At the ML-r2SCAN level, a GaHg12(100) slab (Im-3) shows a vacuum work function of 4.18 eV.
At the ML-r²SCAN+rVV10 level, amorphous Si66Co29Te5 oxide (remark: a learned potential made the glass) shows a Young modulus of 61 GPa.
At the ML-r²SCAN, quasi-harmonic to first order level, GaY3N (Cmcm) shows a r²SCAN orientation-averaged coefficient of linear thermal expansion at room temperature of 9.4 ×10⁻⁶ K⁻¹.
According to ML-r2SCAN, the (111) surface of FePt (P4/nmm) has a vacuum work function of 4.74 eV.
At the ML-r²SCAN+rVV10 level, Ag2PTe (P-4m2) shows a formation energy from the elements of 0.15 eV atom⁻¹.
At the ML-r²SCAN+rVV10 level, ordered CaTe0.75S0.25 (P2/c) (remark: without LO-TO splitting) shows a top zone-centre optical mode of 248 cm^-1.
According to ML-r2SCAN, amorphous Ca–Ta–W (65 at.% Ca, 28 at.% Ta and 7 at.% W) (remark: a learned potential made the glass) has a formation energy of 0.30 eV atom⁻¹.
According to ML-r²SCAN+rVV10 with HSE06 band edges, NiAl(110) on a BaWO4(101) (scheelite structure) substrate has an E_c − E_F at the interface of 2.23 eV.
According to ML-r2SCAN, Ca3Mg2Ga4 (C2/m) has a compression modulus of 43.9 GPa.
At the ML-r²SCAN+rVV10 level, As2SnSeBr2 (Pm) shows an effective hole mass of 0.66 mₑ.
According to ML-r2SCAN, the Ge_Mn + Mn_Ge antisite pair in MnGe4 (Im-3m) (charge: 0) has an energy required to interchange two atoms on nearby lattice sites of 2.36 eV.
According to ML-r2SCAN, a Va_Sn[0] center in Re2Sn5 (C2/c) (Sn-rich) has an energy of formation of 1.56 eV.